Surrogate-model predictions:

Task: estimate the ML-r2SCAN+rVV10 result for a (021)-oriented surface of ordered P2Se1.5S1.5 [Cm].
Answer: surface energy 0.20 J/m²